| compound | symmetry | system | functional | wave-like tunneling share of κ$_L$ in percent |
|---|---|---|---|---|
| CdFeSbO6 | P312 | at 300 K | ML-r2SCAN+U | 2.8 |
| triclinic Rb$_2$Nd$_3$AsPtSe$_5$ | P-1 | at T = 300 K | ML-r2SCAN+rVV10 | 9.4 |
| cubic H$_{14}$C$_{14}$N$_2$O$_5$ | P-43m | at T = 300 K | ML-r2SCAN | 27.2 |
| rhombohedral Cr$_{11}$O$_{15}$Cl$_3$ | R-3 | at T = 300 K | ML-r2SCAN | 3.2 |
| ZnNa2P4O12 | P4/nbm | at 300 K | ML-r2SCAN | 25.4 |
| BaV4O9 | P4/n | at 300 K | ML-r2SCAN+U | 7.2 |
| tetragonal Gd$_2$PdO$_4$ | P4/ncc | at T = 300 K | ML-r2SCAN | 5.0 |
| rhombohedral RbYSe$_2$ | R-3m | at T = 300 K | ML-r2SCAN+rVV10 | 2.1 |
| RbYZnTe3 | Cmcm | at 300 K | ML-r2SCAN+rVV10 | 7.3 |
| monoclinic Ca(NH$_2$)$_2$ | P2$_1$/c | at T = 300 K | ML-r2SCAN | 18.6 |
| cubic Y$_3$Cu$_3$Sb$_4$ | I-43d | at T = 300 K | ML-r2SCAN | 9.9 |
| Zn4MnTe4Se | I-4 | at 300 K | ML-r2SCAN+rVV10 | 1.4 |
| trigonal CaMg$_2$N$_2$ | P-3m1 | at T = 300 K | ML-r2SCAN | 2.0 |
| triclinic BaHf$_2$O$_5$ | P-1 | at T = 300 K | ML-r2SCAN | 18.0 |
| triclinic SrZn$_2$P$_2$ | P-1 | at T = 300 K | ML-r2SCAN | 4.7 |
| orthorhombic SnGeH$_4$C$_{10}$ | Amm2 | at T = 300 K | ML-r2SCAN | 4.6 |
| triclinic Ba$_3$Mo$_2$N$_6$ | P-1 | at T = 300 K | ML-r2SCAN | 14.5 |
| monoclinic NaNb$_3$O$_8$ | P2$_1$/m | at T = 300 K | ML-r2SCAN | 20.6 |
| cubic Rb$_2$TiBr$_6$ | Fm-3m | at T = 300 K | ML-r2SCAN+rVV10 | 22.6 |
| BaErAgS3 | Cmcm | at 300 K | ML-r2SCAN+rVV10 | 6.0 |
| BaCaMgSe3 | Pnma | at 300 K | ML-r2SCAN+rVV10 | 9.3 |
| monoclinic Sr$_2$CoO$_4$ | C2/m | at T = 300 K | ML-r2SCAN+U | 9.4 |
| orthorhombic ordered K$_{0.5}$Rb$_{1.5}$FeF$_5$ | Pnma | at T = 300 K | ML-r2SCAN+U | 50.6 |
| monoclinic AlP$_5$ | P2$_1$/m | at T = 300 K | ML-r2SCAN | 2.8 |